| Compound | Space group | Functional | Mean interband ε2 from 800 to 2500 nm |
|---|---|---|---|
| BaCaPd₂P₂ | No. 164 | ML-r2SCAN | 8.8 |